{"formula": "monoclinic Na6Sn2O7", "sg": "C2/c", "xc": "ML-r2SCAN with spin–orbit coupling", "linear spin-splitting coefficient of the conduction band [eV Å]": 0.000}